Estimates for ideal, clean interfaces

hexagonal cobalt(0001)/cubic YPt3(100) interface | ML-estimated r2SCAN+rVV10 | work of separation: 3.92 J/m2